formula & space group & system & functional & isotopically pure lattice thermal conductivity [W/(m K)] \\
\hline
As$_2$CaSr$_2$ & P1, #1 & at 300 K & ML-r2SCAN+rVV10 & 1.32 \\